Surrogate-model predictions

| crystal | functional | remark | W_sep [J/m²] |
|---|---|---|---|
| TiSi2(010) (Cmcm) on a monoclinic Cu2GeS3(010) substrate | ML-estimated r2SCAN+rVV10 | this method failed a lab check: work of separation | 2.14 |
| Cmcm YSi(001) on Pm-3m TiRe(110) | ML-estimated r2SCAN+rVV10 | - | 3.18 |
| hexagonal NbB2(10-11) on a cubic SnF3(110) substrate | ML-estimated r2SCAN+rVV10 | this method failed a lab check: work of separation | 1.2 |
| orthorhombic Fe3Al2Si4(021) on a tetragonal MnIr(112) substrate | ML-estimated r2SCAN+rVV10 | - | 4.07 |
| tetragonal V5Si3(101) on a trigonal Sc2C(0001) substrate | ML-estimated r2SCAN+rVV10 | - | 3.04 |
| P-3m1 Sb2Te(0001) on Pnma Co2Si(001) | ML-estimated r2SCAN+rVV10 | - | 1.69 |
| SiO2(101) (I-42d) on an orthorhombic Rb2P3(001) substrate | ML-estimated r2SCAN+rVV10 | - | 0.98 |
| film of Mo(110) on SrMoO4(112) | ML-estimated r2SCAN+rVV10 | this method failed a lab check: a work of adhesion's change between two substrates | 1.32 |
| chalcopyrite CaGeN2(101) on a tetragonal GeO2(101) substrate | ML-estimated r2SCAN+rVV10 | - | 2.2 |
| Pm-3m LaSn3(100) on P-3m1 MgBr2(0001) | ML-estimated r2SCAN+rVV10 | this method failed a lab check: work of separation | 0.38 |
| Fm-3m PtSn2(111) on Pnma TiB(101) | ML-estimated r2SCAN+rVV10 | - | 2.91 |
| tetragonal AlGaAs2(100) [zincblende (110)] on an orthorhombic LaFeO3(100) substrate | ML-estimated r2SCAN+rVV10 | - | 2.03 |
| orthorhombic SrSn(010) on a monoclinic TaAs2(20-1) substrate | ML-estimated r2SCAN+rVV10 | - | 1.34 |
| film of Na(110) on baddeleyite-type HfO2(001) | ML-estimated r2SCAN+rVV10 | this method failed a lab check: a work of adhesion's change between two substrates | 0.92 |
| P42/mnm Ti2N(110) on P63/mmc Ti(10-11) | ML-estimated r2SCAN+rVV10 | - | 4.45 |
| orthorhombic Bi2TeO6(110) on a tetragonal AgAlSe2(110) substrate | ML-estimated r2SCAN+rVV10 | - | 1.21 |
| Fm-3m Au(100) on Pnma Ba3GeO(010) | ML-estimated r2SCAN+rVV10 | this method failed a lab check: work of separation | 1.22 |
| cubic Nb3Pt(110) on an orthorhombic Pd7Se4(010) substrate | ML-estimated r2SCAN+rVV10 | - | 4.36 |
| Fd-3m ZnAl2O4(110) on P21/c Ca3WO6(10-1) | ML-estimated r2SCAN+rVV10 | - | 2.48 |
| film of Pb(111) on rutile-type GeO2(101) | ML-estimated r2SCAN+rVV10 | this method failed a lab check: a work of adhesion's change between two substrates | 0.68 |
| SiC(111)A (F-43m) on a hexagonal AlN(0001)A substrate | ML-estimated r2SCAN+rVV10 | - | 4.77 |
| film of Ba(110) on RuB2(210) | ML-estimated r2SCAN+rVV10 | this method has passed no lab check, and failed one on pairs that react | 2.15 |
| Cmcm YGe(001) on I4/mmm ZrAl3(001) | ML-estimated r2SCAN+rVV10 | - | 1.85 |
| Pnnm RuSb2(010) on I-42d CdGeAs2(101) | ML-estimated r2SCAN+rVV10 | - | 1.03 |